ZrO2/crystalline Nb3HfN4 interface
functional: ML-r2SCAN
remark: a learned potential made the glass; this method failed a lab check
Φm,eff: 3.60 eV

ZrO2/CrW interface, with 7 interfacial O atoms per nm²
functional: ML-r2SCAN
remark: a learned potential made the glass; this method failed a lab check
Φm,eff: 4.38 eV

Al2O3/Bi3Ga interface
functional: ML-r2SCAN
remark: a learned potential made the glass; this method failed a lab check
Φm,eff: 4.27 eV

ZrO2/crystalline Sc3Hf interface, with 7 interfacial O atoms per nm²
functional: ML-r2SCAN
remark: a learned potential made the glass; this method failed a lab check
Φm,eff: 3.44 eV

Al2O3/MoW interface
functional: ML-r2SCAN
remark: a learned potential made the glass; this method failed a lab check
Φm,eff: 4.00 eV

Al2O3/crystalline N interface, with 4.5 interfacial O atoms per nm²
functional: ML-r2SCAN
remark: a learned potential made the glass; this method failed a lab check
Φm,eff: 5.15 eV

Ti on amorphous ZrO2 with 4.5 O/nm² between them
functional: ML-r2SCAN
remark: a learned potential made the glass; this method failed a lab check
Φm,eff: 3.61 eV

SiO2/crystalline ScTaN2 interface
functional: ML-r2SCAN
remark: a learned potential made the glass; this method failed a lab check
Φm,eff: 3.76 eV

crystalline Zr3ScC4 on amorphous Al2O3 with 2 O/nm² between them
functional: ML-r2SCAN
remark: a learned potential made the glass; this method failed a lab check
Φm,eff: 3.46 eV

AuTc on amorphous HfO2
functional: ML-r2SCAN
remark: a learned potential made the glass; this method failed a lab check
Φm,eff: 4.56 eV

ZrO2/largely disordered Ta3Sr interface, with 2 interfacial O atoms per nm²
functional: ML-r2SCAN
remark: a learned potential made the glass; this method failed a lab check
Φm,eff: 3.51 eV

AlMo on amorphous Al2O3
functional: ML-r2SCAN
remark: a learned potential made the glass; this method failed a lab check
Φm,eff: 3.76 eV

Al2O3/Ir3In interface
functional: ML-r2SCAN
remark: a learned potential made the glass; this method failed a lab check
Φm,eff: 4.41 eV

largely disordered CaZr on amorphous Al2O3 with 2 O/nm² between them
functional: ML-r2SCAN
remark: a learned potential made the glass; this method failed a lab check
Φm,eff: 3.25 eV

SiO2/Pb3Ir interface
functional: ML-r2SCAN
remark: a learned potential made the glass; this method failed a lab check
Φm,eff: 3.86 eV

ZrO2/crystalline Ti interface, with 7 interfacial O atoms per nm²
functional: ML-r2SCAN
remark: a learned potential made the glass; this method failed a lab check
Φm,eff: 3.60 eV

Al2O3/Mg3Sr interface
functional: ML-r2SCAN
remark: a learned potential made the glass; this method failed a lab check
Φm,eff: 3.30 eV

ZrO2/Al3Ag interface, with 2 interfacial O atoms per nm²
functional: ML-r2SCAN
remark: a learned potential made the glass; this method failed a lab check
Φm,eff: 3.57 eV

HfO2/crystalline YZrN2 interface, with 2 interfacial O atoms per nm²
functional: ML-r2SCAN
remark: a learned potential made the glass; this method failed a lab check
Φm,eff: 3.88 eV

crystalline Ti3HfC4 on amorphous HfSiO4
functional: ML-r2SCAN
remark: a learned potential made the glass; this method failed a lab check
Φm,eff: 4.95 eV

Al2O3/ReTi interface, with 4.5 interfacial O atoms per nm²
functional: ML-r2SCAN
remark: a learned potential made the glass; this method failed a lab check
Φm,eff: 4.08 eV

ZrO2/Co3Sc interface, with 2 interfacial O atoms per nm²
functional: ML-r2SCAN
remark: a learned potential made the glass; this method failed a lab check
Φm,eff: 3.82 eV

AuMo on amorphous HfO2
functional: ML-r2SCAN
remark: a learned potential made the glass; this method failed a lab check
Φm,eff: 4.33 eV

crystalline Mo3Zn on amorphous ZrO2
functional: ML-r2SCAN
remark: a learned potential made the glass; this method failed a lab check
Φm,eff: 3.96 eV

Al2O3/Pt3Ba interface, with 4.5 interfacial O atoms per nm²
functional: ML-r2SCAN
remark: a learned potential made the glass; this method failed a lab check
Φm,eff: 4.40 eV

Al2O3/SrIr interface
functional: ML-r2SCAN
remark: a learned potential made the glass; this method failed a lab check
Φm,eff: 3.29 eV

SiO2/Sr interface
functional: ML-r2SCAN
remark: a learned potential made the glass; this method failed a lab check
Φm,eff: 2.86 eV

Al2O3/crystalline W3Ir interface
functional: ML-r2SCAN
remark: a learned potential made the glass; this method failed a lab check
Φm,eff: 4.62 eV

HfO2/largely disordered LaW interface
functional: ML-r2SCAN
remark: a learned potential made the glass; this method failed a lab check
Φm,eff: 3.33 eV

crystalline Cr3Ga on amorphous Al2O3
functional: ML-r2SCAN
remark: a learned potential made the glass; this method failed a lab check
Φm,eff: 4.28 eV

Ru3Rh on amorphous Al2O3
functional: ML-r2SCAN
remark: a learned potential made the glass; this method failed a lab check
Φm,eff: 4.60 eV

crystalline CrPd on amorphous Al2O3
functional: ML-r2SCAN
remark: a learned potential made the glass; this method failed a lab check
Φm,eff: 4.61 eV